formula  functional  remark  predicted Tauc gap [eV]
non-crystalline Al17.2B16.3Li8.2Si1.3O57  ML-r2SCAN with HSE06's shift  a learned potential made the glass; this method failed a lab check  6.66
non-crystalline Al22.4B17.6O60  ML-r2SCAN with HSE06's shift  a learned potential made the glass; this method failed a lab check  6.55
non-crystalline arsenic-sulfur (19 at.% As and 81 at.% S)  ML-r2SCAN with HSE06's shift  a learned potential made the glass; this method failed a lab check  2.27
non-crystalline Si29Li8.7O62.3  ML-r2SCAN with HSE06's shift  a learned potential made the glass; this method failed a lab check  7.12
non-crystalline germanium-silicon-arsenic-tellurium (53 at.% Ge, 10 at.% Si, 8 at.% As and 29 at.% Te)  ML-r2SCAN with HSE06's shift  a learned potential made the glass; this method failed a lab check  0.44
non-crystalline Si27.6Y10.2O45.4N16.8  ML-r2SCAN with HSE06's shift  a learned potential made the glass; this method failed a lab check  5.10
amorphous Al49Si38Ta10Ti3 oxide  ML-r2SCAN with HSE06's shift  a learned potential made the glass; this method failed a lab check  4.81
non-crystalline Si32.9W4.5O29.4N33.2  ML-r2SCAN with HSE06's shift  a learned potential made the glass; this method failed a lab check  3.72
amorphous Si56Ti24Al11Mg9 oxide  ML-r2SCAN with HSE06's shift  a learned potential made the glass; this method failed a lab check  4.61
amorphous Ge62In38 oxide  ML-r2SCAN with HSE06's shift  a learned potential made the glass; this method failed a lab check  3.12
non-crystalline Ta24.3Ti5O70.7  ML-r2SCAN with HSE06's shift  a learned potential made the glass; this method failed a lab check  4.46
non-crystalline tungsten-silicon-tellurium-selenium (11 at.% W, 28 at.% Si, 45 at.% Te and 16 at.% Se)  ML-r2SCAN with HSE06's shift  a learned potential made the glass; this method failed a lab check  1.30
amorphous Sn38Ga14Zr10Te38  ML-r2SCAN with HSE06's shift  a learned potential made the glass; this method failed a lab check  0.59
non-crystalline zirconium-antimony-selenium (33 at.% Zr, 17 at.% Sb and 50 at.% Se)  ML-r2SCAN with HSE06's shift  a learned potential made the glass; this method failed a lab check  1.66
non-crystalline Ge17.7Ta13.4O68.9  ML-r2SCAN with HSE06's shift  a learned potential made the glass; this method failed a lab check  5.00
amorphous Mg26Te74  ML-r2SCAN with HSE06's shift  a learned potential made the glass; this method failed a lab check  1.12
melt-quenched amorphous hafnium germanium silicon oxide (Hf0.86Ge0.1Si0.04O2)  ML-r2SCAN with HSE06's shift  a learned potential made the glass; this method failed a lab check  5.42
melt-quenched amorphous Al-Ge-O-N (cation ratio Al:Ge = 71:29, N/(N+O) = 0.68)  ML-r2SCAN with HSE06's shift  a learned potential made the glass; this method failed a lab check  3.74
amorphous Si56Zr20Al13Ni11 oxide  ML-r2SCAN with HSE06's shift  a learned potential made the glass; this method failed a lab check  5.60
non-crystalline germanium-silicon-tellurium-sulfur (22 at.% Ge, 22 at.% Si, 36 at.% Te and 20 at.% S)  ML-r2SCAN with HSE06's shift  a learned potential made the glass; this method failed a lab check  0.98
non-crystalline antimony-selenium-sulfur (76 at.% Sb, 11 at.% Se and 13 at.% S)  ML-r2SCAN with HSE06's shift  a learned potential made the glass; this method failed a lab check  0.32
non-crystalline arsenic-selenium (26 at.% As and 74 at.% Se)  ML-r2SCAN with HSE06's shift  a learned potential made the glass; this method failed a lab check  1.53
non-crystalline Lu16Ta11.9Hf6.1O66  ML-r2SCAN with HSE06's shift  a learned potential made the glass; this method failed a lab check  5.00
non-crystalline indium-antimony-sulfur (12 at.% In, 21 at.% Sb and 67 at.% S)  ML-r2SCAN with HSE06's shift  a learned potential made the glass; this method failed a lab check  1.78
non-crystalline Si21.2Al20.4O29.2N29.2  ML-r2SCAN with HSE06's shift  a learned potential made the glass; this method failed a lab check  5.01
amorphous Sn35P48Se17  ML-r2SCAN with HSE06's shift  a learned potential made the glass; this method failed a lab check  0.55
non-crystalline arsenic-antimony-tellurium-sulfur (13 at.% As, 25 at.% Sb, 7 at.% Te and 55 at.% S)  ML-r2SCAN with HSE06's shift  a learned potential made the glass; this method failed a lab check  1.58
non-crystalline Si20.5B11.5Al3.9O64.1  ML-r2SCAN with HSE06's shift  a learned potential made the glass; this method failed a lab check  7.70
non-crystalline Si22.3B9.1Ge3.5O65.2  ML-r2SCAN with HSE06's shift  a learned potential made the glass; this method failed a lab check  6.75
non-crystalline germanium-tellurium-selenium-sulfur (13 at.% Ge, 36 at.% Te, 15 at.% Se and 36 at.% S)  ML-r2SCAN with HSE06's shift  a learned potential made the glass; this method failed a lab check  0.99
non-crystalline Si17.6Ti10.8Nb2.3Ta2O67.4  ML-r2SCAN with HSE06's shift  a learned potential made the glass; this method failed a lab check  4.59
non-crystalline germanium-arsenic-selenium-sulfur (38 at.% Ge, 8 at.% As, 42 at.% Se and 12 at.% S)  ML-r2SCAN with HSE06's shift  a learned potential made the glass; this method failed a lab check  1.24